| crystal | symmetry | method | result |
|---|---|---|---|
| ScBiO4 | P2/c | ML-r²SCAN | ε_elec from r2SCAN 5.5 |
| YOCl | P4/nmm | ML-HSE | ε_∞ 3.7 |
| LaGdTi2O7 | C222 | ML-r²SCAN | ε_∞ 5.3 |
| CaZn7(O2)8 | R-3 | ML-HSE | ε_∞ 3.6 |
| La3InO6 | Cmc21, No. 36 | ML-HSE | ε_∞ 4.0 |
| LaHgW2O8 | P-1, No. 2 | ML-r²SCAN | ε_elec from r2SCAN 4.3 |
| O2BeTe3 | Pna21, No. 33 | ML-r²SCANh | ε_∞ 9 |
| BaMn3(Nb2O7)2 | P-1, No. 2 | ML-r²SCAN+U and HSE06 | ε_∞ 4.5 |
| Pd3Se2S4 | P-1 | ML-HSE | ε_∞ 11 |
| Mg5CrS6 | C2/m, No. 12 | ML-HSE | ε_∞ 5.2 |
| C7H5ClO2Ru | P21/c, No. 14 | ML-r²SCAN | ε_∞ 3.3 |
| SrAsF5 | Cc | ML-HSE | ε_∞ 2.2 |